crystal	functional	remark	mass density [g/cm³]
Si<sub>0.47</sub>Ge<sub>0.22</sub>W<sub>0.2</sub>Nb<sub>0.11</sub>O<sub>2.255</sub> glass	ML-r2SCAN+rVV10	a learned potential made the glass	3.48
amorphous In51Sn29Ge20 oxide	ML-r2SCAN+rVV10	a learned potential made the glass	6.34
Sn<sub>0.66</sub>Si<sub>0.25</sub>In<sub>0.09</sub>O<sub>1.955</sub> glass	ML-r2SCAN+rVV10	a learned potential made the glass	5.50
Sb<sub>32</sub>Se<sub>21</sub>Si<sub>24</sub>Te<sub>23</sub> glass	ML-r2SCAN+rVV10	a learned potential made the glass	4.77
amorphous Ti84P16	ML-r²SCAN	a learned potential made the glass	4.58
amorphous Fe85Sc15	ML-r²SCAN	a learned potential made the glass	6.66
Ta<sub>0.66</sub>Sr<sub>0.34</sub>O<sub>1.99</sub> glass	ML-r2SCAN+rVV10	a learned potential made the glass	6.83
Ge<sub>39</sub>In<sub>5</sub>Te<sub>56</sub> glass	ML-r2SCAN+rVV10	a learned potential made the glass	5.55
B<sub>0.53</sub>Y<sub>0.47</sub>O<sub>x</sub>N<sub>y</sub> glass (N/(N+O) = 0.35)	ML-r2SCAN+rVV10	a learned potential made the glass	4.00
Ti<sub>0.4</sub>Hf<sub>0.3</sub>Zr<sub>0.3</sub>O<sub>x</sub>N<sub>y</sub> glass (N/(N+O) = 0.1)	ML-r2SCAN+rVV10	a learned potential made the glass	6.27
Se<sub>25</sub>Si<sub>29</sub>Sn<sub>26</sub>Te<sub>20</sub> glass	ML-r2SCAN+rVV10	a learned potential made the glass	4.63
Fe<sub>60</sub>Hf<sub>25</sub>Mg<sub>15</sub> glass	ML-r²SCAN	a learned potential made the glass	8.90
amorphous As16Te42S42	ML-r2SCAN+rVV10	a learned potential made the glass	4.31
amorphous Si83B11Al6 oxynitride with 45% N	ML-r2SCAN+rVV10	a learned potential made the glass	2.61
amorphous Al59Sr18Ta15Y8 oxide	ML-r2SCAN+rVV10	a learned potential made the glass	4.52
As<sub>53</sub>S<sub>23</sub>Se<sub>24</sub> glass	ML-r2SCAN+rVV10	a learned potential made the glass	3.98